Approximate values: calculated results with some random noise added.

Note on substitutional Ga on Si site 1 of plane 3, with 4 Si nearest neighbors, in sample 1 of an amorphous Ti0.50Si0.50 contact to Si: change in n-type Schottky barrier height with approximate HSE06 + spin-orbit coupling is 0.16 eV.
When an amorphous Ti0.50Si0.50 contact on Si (sample 7) with C in place of the Si atom at site 11 in the film (adjacent to 7 Ti and 2 Si) is treated with approximate r2SCAN (VASP, relaxed, k points: 4), the change in n-type Schottky barrier height is about 0.1 eV.
Applied to substitutional Sb on Si site 1 of plane 5, with 4 Si nearest neighbors, in sample 2 of an amorphous Zr0.50Si0.50 contact to Si, approximate r2SCAN (Ansatz, unrelaxed, spin orbit: False) gives the change in n-type Schottky barrier height as -1.0 eV.
This section concerns the Ga_Si point defect in layer 1 of Si0.5Ge0.5/a-Ti0.50(Si,Ge)0.50 interface sample 17 (site 1, coordination environment: 1 Ti, 1 Ge, 3 Si), whose change in n-type Schottky barrier height in approximate r2SCAN (VASP, relaxed) is 0.2 eV.
Using approximate r2SCAN (VASP, unrelaxed, k points: 2), we find that the change in n-type Schottky barrier height for As_i in the a-Ti0.50(Si,Ge)0.50 layer of a contact to Si0.5Ge0.5 (site 3, coordination 3 Ti + 2 Ge + 2 Si, sample 17) is about -0.1 eV.
For substitutional Ga on Si site 1 of plane 4, with 4 Si nearest neighbors, in sample 3 of an amorphous Ti0.50Si0.50 contact to Si, approximate HSE06 + spin-orbit coupling gives the change in n-type Schottky barrier height as 0.70 eV.
The approximate r2SCAN (VASP, relaxed) number for the change in n-type Schottky barrier height of substitutional Sn on Si site 3 of plane 3, with 4 Si nearest neighbors, in sample 4 of an amorphous Ni0.50Si0.50 contact to Si is -0.08 eV.
Modelling an amorphous Ti0.50Si0.50 contact on Si (sample 9) with Ga in place of the Si atom at site 5 in the film (adjacent to 7 Ti and 1 Si) with approximate r2SCAN (VASP, relaxed), one finds that the change in n-type Schottky barrier height is about 0.10 eV.
According to approximate r2SCAN (VASP, relaxed), the change in n-type Schottky barrier height for the S-doped a-Ti0.50(Si,Ge)0.50 contact on Si0.5Ge0.5 (sample 17, dopant on Ge site 1 in the film, coordination 3 Ge + 1 Si) equals -0.29 eV.
Approximate r2SCAN (Ansatz, on VASP's structure, k points: 4) puts the change in n-type Schottky barrier height for As for Si in the film (site 3, with 3 Y and 3 Si as neighbours) at a contact of amorphous Y0.33Si0.67 on Si, sample 4 at 0.16 eV.
With approximate r2SCAN (VASP, relaxed, spin orbit: False), the change in n-type Schottky barrier height for an amorphous Ti0.50Si0.50 contact on Si (sample 15) with In in place of the Si atom at site 1 in the film (adjacent to 3 Ti and 3 Si) is -0.05 eV.
If you need the change in n-type Schottky barrier height for substitutional P on Si site 1 of plane 5, with 4 Si nearest neighbors, in sample 11 of an amorphous Ti0.50Si0.50 contact to Si, approximate HSE06 + spin-orbit coupling gives about -0.70 eV.
Note that the approximate HSE06 + spin-orbit coupling change in n-type Schottky barrier height for S for Si in plane 1 (site 1, with 2 Ti, 2 Ge and 1 Si as neighbours) at a contact of amorphous Ti0.50(Si,Ge)0.50 on Si0.5Ge0.5, sample 10 is 0.08 eV.
